Approximate values: calculated results with some random noise added.

Density functional theory with approximate r2SCAN puts the vacancy formation energy for migration of the Ga(Mo)–V(Mo) pair in bcc Mo at about 2.96 eV.
Property: binding energy (positive if they attract) (Al_Zn(+1) + N_O(0) → Al_Zn–N_O(+1)); system: Al on Zn's site next to N on O's site in wurtzite ZnO (P63mc); approximate HSE06 value: about 0.1 eV.
Approximate r2SCAN+rVV10 predicts the work of separation for the Pt(111)/ScNi2(111) interface to be 5.29 J/m².
With the approximate r2SCAN functional, the energy relative to the main interface site (in place of In, in the interior of In0.5Ga0.5As) for Cd substituting for Al, Ga or In at the In0.5Al0.5As/In0.5Ga0.5As(001) interface (impurity sheet density 1.44×10¹⁴ cm⁻²) works out to 0.1 eV.
The value we adopt for the approximate HSE06 binding energy (positive if they attract) (between neutral defects) of the H interstitial adjacent to substitutional Sn (H(i)–Sn(Si)) in Si-I is 0.2 eV.
For reference, the approximate r2SCAN+rVV10 with HSE06 band edges electron barrier for Fe(110) deposited on GdVO4(100) (remark: this method failed a lab check: a barrier's change between two metals on one substrate; 4f levels left out) is about 0.2 eV.
Checked the approximate PBE0 transition level above valence band (0/-1) for the H interstitial adjacent to a Mg vacancy (H(i)–V(Mg)) in B1 MgO and got about 0.93 eV.
Note that the approximate PBE0 transition level above valence band (0/-1) for the H interstitial adjacent to an Al vacancy (H(i)–V(Al)) in sapphire (Al2O3) is about 0.90 eV.
The approximate r2SCAN data give the migration barrier (within the (0 0 1) plane) for migration of the Sb interstitial in wurtzite GaN (charge state -1) (remark: In r2SCAN a form with the displaced host atom further from the guest, or the host further rearranged, lies up to 0.3 eV below the lowest compact form) as 1.85 eV.
With approximate r2SCAN+rVV10 with HSE06 band edges, the electron barrier from the lower sheet into the upper for a vertical W0.25Mo0.75Te2/WTeSe heterostructure of monolayers is about 0.60 eV.
The table lists the approximate HSE06 binding energy (positive if they attract) (Mg_In(-1) + Mg_In(-1) + 2 h⁺ → Mg_In–Mg_In(0)) for a Mg dopant on an In site adjacent to a Mg dopant on an In site (MgIn–MgIn) in zincblende InP (F-43m) (remark: the host may rearrange around Mg_In–Mg_In(0)) as -0.11 eV.
In the case of the rhombohedral BaTiO3(11-20)/SnS(100) heterointerface, the valence offset (film less substrate) from approximate r2SCAN+rVV10 with HSE06 band edges is -3.3 eV.
Density functional theory with approximate r2SCAN+rVV10 with HSE06 band edges puts the electron barrier from the lower sheet into the upper for a vertical HfSeS/InSe heterostructure of monolayers at -0.55 eV.
Turning to Ga- or In-site Sc at the In0.25Ga0.75N-on-GaN(0001) interface (impurity sheet density 2.85×10¹⁴ cm⁻²) (remark: a nearly equal site gives another shift), the approximate HSE06 segregation energy (from the interior of GaN) amounts to -0.17 eV.
For reference, the approximate r2SCAN+rVV10 with HSE06 band edges electron barrier for PtSe2(0001) deposited on Bi2GeTe4(0001) (remark: this method failed a lab check: a barrier's change between two metals on one substrate) is about -0.34 eV.
Approximate HSE06 binding energy (positive if they attract) (Fermi level at mid-gap) for a Mg dopant on a Zr site adjacent to a Mg dopant on a Zr site (MgZr–MgZr) in monoclinic ZrO2 (P21/c): -0.72 eV.
For the metastable transition level above valence band (0/-1) for a Sn dopant on a Hf site adjacent to a Ca dopant on a Hf site (SnHf–CaHf) in m-HfO2 (remark: the host may rearrange around Ca_Hf–Sn_Hf(0)), the approximate r2SCAN value is about 0.2 eV.
For reference, the approximate r2SCAN valence band offset (In0.5Ga0.5As less InP) for the interface of In0.5Ga0.5As on InP(001) is about 0.39 eV.
